Machine-learning estimates, not calculations

| formula | functional | remark | work of separation [J/m²] |
|---|---|---|---|
| Pm-3m ZrIr3(111) on Pm-3m BaMoO3(100) | surrogate r²SCAN+rVV10 | - | 2.61 |
| film of ScPt(110) on Fe(100) | surrogate r²SCAN+rVV10 | - | 3.2 |
| I41/amd WB(001) on Pnnm CuSe2(101) | surrogate r²SCAN+rVV10 | - | 1.94 |
| film of HfSi(210) on ThNi₂(101̄1) | surrogate r²SCAN+rVV10 | - | 2.87 |
| film of PrCd(110) on Cu(100) | surrogate r²SCAN+rVV10 | - | 2.57 |
| Cmcm ScGe(001) on Cmc21 Gd3GaO6(110) | surrogate r²SCAN+rVV10 | this method failed a lab check: work of separation | 1.52 |
| film of Ti₃Ge(110) on LuIr₂(110) | surrogate r²SCAN+rVV10 | - | 4.41 |
| film of cubic C(100) on SrCl₂(111) | surrogate r²SCAN+rVV10 | - | 0.05 |